Surrogate-model predictions

surrogate r2SCAN+rVV10 predicts that F-43m DyNiSb(110) on F-43m YNiSb(110) has a work of separation of 2.8 J/m².

surrogate r2SCAN+rVV10 gives Fm-3m AcH2(111) on R-3m PdCoO2(01-15) a work of separation of 3.13 J/m².

surrogate r2SCAN+rVV10 gives Sb(0001) deposited on YVO4(100) (remark: this method failed a lab check: a work of adhesion's change between two substrates) a work of separation of 0.36 J/m².

surrogate r2SCAN+rVV10 gives tetragonal V3B2(100)/cubic BaZrO3(100) (remark: this method failed a lab check: work of separation) a work of separation of 2.66 J/m².

surrogate r2SCAN+rVV10 predicts that tetragonal TaRu(110)/cubic CoSi(100) has a work of separation of 4.54 J/m².

surrogate r2SCAN+rVV10 predicts that rhombohedral NaHoS2(10-14)/orthorhombic MgSiN2(010) has a work of separation of 0.84 J/m².

surrogate r2SCAN+rVV10 gives B1 MgO(100)/tetragonal BaO2(001) a work of separation of 0.49 J/m².

surrogate r2SCAN+rVV10 predicts that tetragonal Nb5Te4(110)/tetragonal BaNb4O6(100) has a work of separation of 1.27 J/m².

surrogate r2SCAN+rVV10 gives Pm-3m LaPd3(111) on P-3m1 Ba5Nb4O15(0001) (remark: this method failed a lab check: work of separation) a work of separation of 1.58 J/m².

surrogate r2SCAN+rVV10 predicts that Cu3Au(111) deposited on B-terminated TiB2(0001) (remark: this method has passed no lab check, and failed one on pairs that react) has a work of separation of 3.63 J/m².

surrogate r2SCAN+rVV10 predicts that cubic BaZrO3(100)/rhombohedral RbErS2(0001) has a work of separation of 0.38 J/m².

surrogate r2SCAN+rVV10 gives Cmcm CrB(010) on Fm-3m Al(100) a work of separation of 5.08 J/m².

surrogate r2SCAN+rVV10 gives CuAu-type NbIr(101)/tetragonal Nb3Si2(110) a work of separation of 4.58 J/m².

surrogate r2SCAN+rVV10 predicts that ReO3-type ScF3(110)/monoclinic Al2O3(100) has a work of separation of 0.88 J/m².

surrogate r2SCAN+rVV10 gives Sr(001) deposited on LiGaO2(100) (remark: this method failed a lab check: a work of adhesion's change between two substrates) a work of separation of 2.23 J/m².

surrogate r2SCAN+rVV10 gives I-4 Ni3P(101) on Pmmn Cu3Ge(001) a work of separation of 2.63 J/m².

surrogate r2SCAN+rVV10 predicts that α-Al(111)/hexagonal YCu5(11-21) has a work of separation of 2.9 J/m².

surrogate r2SCAN+rVV10 gives Al(001) deposited on Sr2TiO4(001) (remark: this method failed a lab check: a work of adhesion's change between two substrates) a work of separation of 1.03 J/m².

surrogate r2SCAN+rVV10 gives monoclinic ZrSe3(001)/tetragonal ZnGeAs2(100) a work of separation of 0.21 J/m².

surrogate r2SCAN+rVV10 predicts that CsCl-type TbMg(100)/cubic HoTl(111) has a work of separation of 2.37 J/m².

surrogate r2SCAN+rVV10 predicts that Im-3m K(100) on P63/mcm Nb5N6(10-10) has a work of separation of 1.21 J/m².

surrogate r2SCAN+rVV10 predicts that P21/m Nb2Se3(10-1) on Fm-3m Rb2SnCl6(110) (remark: this method failed a lab check: work of separation) has a work of separation of 0.44 J/m².

surrogate r2SCAN+rVV10 gives hexagonal NbAu2(11-20)/trigonal Ag2F(10-10) a work of separation of 2.3 J/m².

surrogate r2SCAN+rVV10 gives cubic Pd13Te3(100)/cubic InAs(100) (remark: this method failed a lab check: work of separation) a work of separation of 2.63 J/m².